Estimates, from a fitted model

Each compound, then its ML-estimated electron effective mass m_e* [m_e]
NaHo3ZnAs4 | 0.499
Eu0.05TePb0.95 | 0.065
Rb6MgPd3Se7 | 0.90
MnSn2S4 | 0.65
PrSeCl (P4/nmm, no. 129) | 0.456
Rb5MoNO4 | 1.85
Zn2Si | 0.288
Tl3PtBr5 | 0.444